These calculated values have been blurred a little, so none is exact

ferroelectric orthorhombic HfO2, F_O substitutional defect immediately neighbouring substitutional C on the O site | approximate HSE06 | binding energy (positive if they attract) (C_O(+1) + F_O(+1) → C_O–F_O(+2)): 0.5 eV